formula	space group	case	theory	remark	result
GaAs₁₋ₓPₓ (x = 0.625)/InₓGa₁₋ₓP (x = 0.25) heterojunction, (001) orientation, at the in-plane lattice constant of InAs	-	-	ML-HSE06 with spin–orbit coupling	this method failed a lab check	conduction band offset (In₀.₂₅Ga₀.₇₅P relative to GaAs₀.₃₇₅P₀.₆₂₅) 0.12 eV
Ti₃B₄	Immm, No. 71	-	ML-DFT-r2SCAN	without LO-TO splitting	highest-frequency Γ mode without LO–TO splitting 831 cm^-1
Sn₂Ca₆NaCsSb₂	P2/m, No. 10	-	ML-DFT-r2SCAN	-	formation energy -0.81 eV/atom
W₂C(111) with a Co(0001) overlayer	-	-	ML-r2SCAN+rVV10	this method failed a lab check	work of separation 3.82 J m-2
amorphous Zn47W24Ge17Ta12 oxide	-	-	ML-r2SCAN with HSE06's shift	a learned potential made the glass; this method failed a lab check	predicted band gap energy by the Tauc method 4.25 eV
melt-quenched amorphous SiTaAlOx (Si:Ta:Al = 66:17:17)	-	-	ML-r2SCAN+rVV10	a learned potential made the glass	energy of formation ΔEf -2.98 eV/atom
Mo₂Te₃Se	P6₃/mmc, No. 194	Ta_Se, optimal growth conditions for forming the defect	ML-r2SCAN+rVV10 with HSE06 band edges	further charges may be stable	defect formation energy E^f for a mid-gap Fermi level 2.72 eV
ZnCdSi₂P₄	I-4, No. 82	Fe_Zn, optimal growth conditions for forming the defect	ML-r2SCAN with HSE06 band edges	further charges may be stable	defect formation energy E^f for a mid-gap Fermi level 0.74 eV
Ba₄N₂Te	Cmcm, No. 63	-	ML-r2SCAN+rVV10	-	formation energy -1.01 eV/atom
NbK₃Se₄	Pnma, No. 62	As_Se	ML-DFT-HSE06	further charges may be stable	ε(0/1-) − Ev 1.27 eV
Zr₃Te₂C₁₀O₃₀	P2₁/c, No. 14	(011) face, from the bulk band edges	ML-r2SCAN+rVV10	-	VBM depth below vacuum 8.30 eV
MoTaHf	Imma, No. 74	-	ML-DFT-r2SCAN	-	ħω_p 4.47 eV
RuAgCrLiF₈	Ia-3, No. 206	-	ML-r2SCAN+U	-	formation energy -2.36 eV/atom
melt-quenched amorphous SiInZnOx (Si:In:Zn = 41:37:22)	-	-	ML-r2SCAN+rVV10	a learned potential made the glass	energy of formation ΔEf -2.28 eV/atom
Y in Ag at 550 K	-	-	ML-DFT-r2SCAN	-	free energy of solute segregation to grain boundaries -0.42 eV
Li3Cr4Fe6O17	Pmmn	-	ML-r2SCAN+U and HSE06	-	optical permittivity ε_opt 4.91
melt-quenched amorphous Ta–As–Te (14 at.% Ta, 8 at.% As and 78 at.% Te)	-	-	ML-DFT-r2SCAN	a learned potential made the glass	total dielectric constant (electronic + ionic) 29.3
amorphous In41Sn39Hf12Zn8 oxide	-	-	ML-r2SCAN+rVV10	a learned potential made the glass	density ρ 7.04 g/cm3
CrK₈As₁₄O₄	C2, No. 5	-	ML-r2SCAN+rVV10	-	predicted bandgap energy 0.66 eV
PtNi₄Y	Cmmm, No. 65	-	ML-DFT-r2SCAN	-	ħω_p 4.32 eV
melt-quenched amorphous GeMgYOx (Ge:Mg:Y = 62:33:5)	-	-	ML-DFT-r2SCAN	a learned potential made the glass	per-atom formation energy -2.41 eV/atom
1:2 ordered perovskite Ta₂MgBa₃O₉	-	-	ML-DFT-r2SCAN	-	me* 0.87 m₀
amorphous P53Al36Hf11 oxide	-	-	ML-r2SCAN+rVV10	a learned potential made the glass	energy of formation ΔEf -2.84 eV/atom
Ga₄In	Imma, No. 74	(211) face	an ML model of the study of adsorption in HSE06+D4 (starting from r2SCAN's structures)	-	energy of adsorption of oxygen from D4-corrected HSE06 0.11 eV